Calculated results with some random noise added

crystal	space group	system	theory	remark	result
monoclinic zirconium oxide	-	Sc-Nb pair (Sc_Zr–Nb_Zr)	approximate HSE06	-	complex binding energy for Fermi level in the middle of the gap (energy released on pairing) 0.15 eV
hexagonal La2O3	P-3m1	N on O's site next to Y on La's site	approximate HSE06	the host may rearrange around N_O–Y_La(+5); N_O–Y_La(+5) may not be converged; the host may rearrange around N_O(+7); N_O(+7) may not be converged	complex binding energy for Fermi level at the host's own trapped hole's level (energy released on pairing) 0.28 eV
diamond cubic silicon	-	Sn-Au pair (Sn_Si–Au_Si)	approximate HSE06	-	complex binding energy for (Au_Si-Sn_Si)[0] formed from Au_Si[0] + Sn_Si[0] (energy released on pairing) 0.55 eV
bixbyite indium sesquioxide	Ia-3	Sn-Hf pair (Sn_In–Hf_In)	approximate HSE06	-	complex binding energy for (Hf_In-Sn_In)[2+] formed from Hf_In[1+] + Sn_In[1+] (energy released on pairing) -0.19 eV
4H-SiC	P63mc	interstitial C next to interstitial H	approximate HSE06	-	complex binding energy for (C_i-H_i)[1+] formed from C_i[0] + H_i[1+] (energy released on pairing) 2.8 eV
alpha-quartz SiO2	P3221	Hf on Si's site next to Sn on Si's site	approximate HSE06	-	complex binding energy for (Hf_Si-Sn_Si)[0] formed from Hf_Si[0] + Sn_Si[0] (energy released on pairing) -0.24 eV
alpha-Al2O3	R-3c	C on O's site next to Ge on Al's site	approximate HSE06	C_O–Ge_Al(+4) may not be converged; the host may rearrange around C_O–Ge_Al(+4)	complex binding energy for (C_O-Ge_Al)[4+] formed from C_O[3+] + Ge_Al[1+] (energy released on pairing) -1.18 eV
wurtzite aluminum nitride	P63mc	vacancy-O pair (V_N–O_N)	approximate HSE06	-	complex binding energy for (O_N-V_N)[2+] formed from O_N[1+] + V_N[1+] (energy released on pairing) -0.54 eV
monoclinic HfO2	P21/c	Si on Hf's site next to Y on Hf's site	approximate HSE06	the host may rearrange around Y_Hf(+1)	complex binding energy for (Si_Hf-Y_Hf)[2+] formed from Si_Hf[1+] + Y_Hf[1+] (energy released on pairing) 0.6 eV
wurtzite gallium(III) nitride	P63mc	Mn-Li pair (Mn_Ga–Li_Ga)	approximate HSE06	-	complex binding energy for Fermi level in the middle of the gap (energy released on pairing) 0.82 eV
argutite (germanium oxide)	-	H-Si pair (H_i–Si_Ge)	approximate HSE06	-	complex binding energy for Fermi level in the middle of the gap (energy released on pairing) 0.32 eV
zinc-blende InP	F-43m	Cd on In's site next to Si on In's site	approximate HSE06	-	complex binding energy for neutral defects (energy released on pairing) 1.65 eV